Surrogate-model predictions for known or invented materials.

With ML-r2SCAN+rVV10, we obtain for the LiF(110) (rock salt structure)–Pt₃Sn(111) interface (remark: this method failed a lab check) a work of separation of 0.57 J m-2. Calculations on Ti(0001) on ZrO2(101) (tetragonal zirconia structure) with ML-r2SCAN+rVV10 (remark: this method failed a lab check) yield a work of separation of 2.87 J m-2. Calculations on Pt(111) on TaSi2(0001) (C40 structure) with ML-r2SCAN+rVV10 (remark: this method failed a lab check) yield a work of separation of 5.23 J m-2. Calculations on the Ta-terminated Ta₂N(101̄1) (ε-Fe2N structure)–Ga(010) interface with ML-r2SCAN+rVV10 (remark: this method failed a lab check) yield a work of separation of 3.67 J m-2.